* film of Cs2GeF6 (110) on Sb2Te3 (0001): ML-r²SCAN+rVV10 (remark: this method failed a lab check) W_sep 0.2 J/m2
* TaSn4Te5 (I4/mmm), (411) surface: ML-r²SCAN+rVV10 surface energy σ 0.3 J/m2
* CaSnB2S6 (R-3): ML-r2SCAN me* 0.7 m0
* In (101)–BaWO4 (101) interface: ML-r²SCAN+rVV10 (remark: this method failed a lab check) W_sep 0.4 J/m2
* Zn (0001)–NiGe (111) interface: ML-r²SCAN+rVV10 (remark: this method failed a lab check) W_sep 1.6 J/m2
* Sc2Sn2O7 gate dielectric on 1L-WSe2: ML-r²SCAN with hybrid band edges (remark: a learned potential made the glass; this method failed a lab check) electron injection barrier -0.3 eV
* Au (Fm-3m), dilute P solute: ML-r2SCAN ΔH_sol (elemental solute reference) 1.4 eV
* Ga3Co2Pt2 (P4mm): ML-r2SCAN direction-averaged coefficient of linear thermal expansion (CLTE) at room temperature 13 ×10⁻⁶ K⁻¹
* K2CoP4O12 (Cc), at 300 K: ML-r²SCAN+U isotopically pure lattice thermal conductivity 1.0 W/(m K)
* InGaP2 (100) [zincblende (110)]/Pb2OClF (010) junction, lattice match 2: ML-r²SCAN+rVV10 with HSE06 band edges barrier height for holes going from InGaP2 to Pb2OClF 1.9 eV
* palmierite-type barium orthophosphate, K incorporated on the Ba sublattice (KBa): ML-r²SCAN with HSE06 band edges (remark: further charges may be stable) (0/−1) defect level above the top of the valence band 1.3 eV
* TlH2PO3Mo (Cm): ML-r2SCAN me* 0.9 m0